Approximate values from a learned model for real and hypothetical materials (not first-principles results):

When amorphous Ti oxynitride with 43% N is calculated with ML-r²SCAN+rVV10 (remark: a learned potential made the glass), the Young's modulus is 160 GPa.
We ran ML-r²SCAN+rVV10 on amorphous Cu68Sr32 oxide (remark: a learned potential made the glass) and found that its Young's modulus is 60 GPa.
When amorphous Hf56Si20Y18La6 oxide is calculated with ML-r²SCAN+rVV10 (remark: a learned potential made the glass), the Young's modulus is 119 GPa.
When glassy Ba0.43Zr0.38Te0.19O1.57 is calculated with ML-r²SCAN+rVV10 (remark: a learned potential made the glass), the Young's modulus is 53 GPa.